Cu in Fm-3m, dilute S solute by ML-r2SCAN → E_sol relative to the pure solute element 0.7 eV
V₂AlC (10-10) [P6₃/mmc] on top of HfN (100) [Fm-3m] by ML-r2SCAN+rVV10 (remark: this method failed a lab check) → ideal work of separation 1.9 J m⁻²
Na2 P2 Rb2 Sn1 in R-3m by ML-r2SCAN+rVV10 → electron effective mass m* 0.4 m0
YSb on CdTe(001) by ML-r2SCAN → interfacial energy γ -0.2 J m⁻²
Bi2 O10 Se3 in C2/c, Pm_Bi by an ML model of the study of a defect (r2SCAN, against HSE06's band edges) (remark: further charges may be stable) → formation energy of the defect with the Fermi level at mid-gap, under growth conditions that favour it 0.2 eV
F1 Sb1 Sr1 Zn1 (100) in P4/nmm, from the bulk band edges by ML-r2SCAN → ionization potential 3.4 eV
Y4Hf12Ti9Ga16Rh5 in Cm by ML-r2SCAN → plasma energy ħω_p 1.6 eV
largely disordered WTi–ZrO₂ interface by ML-r2SCAN (remark: a learned potential made the glass; this method failed a lab check) → eWF 3.7 eV
Cd1 Hg2 S4 Zn1 in I-42m, Vac_Hg×, under mercury-rich conditions by ML-r2SCAN → defect formation enthalpy ΔH_f 2.4 eV
P213 PtAl(110) on Pm-3m YPt3(110) by ML-r2SCAN+rVV10 (remark: this method failed a lab check) → ideal work of separation 4.4 J m⁻²
Mg(H₂PO₄)₂·4H₂O in P-1 by ML-r2SCAN+rVV10 → electron effective mass m* 0.5 m0
Li1 S2 Sm1 in I4₁/amd by ML-HSE06, on the structure from r2SCAN → ion-clamped dielectric constant from the HSE06 hybrid functional 5.4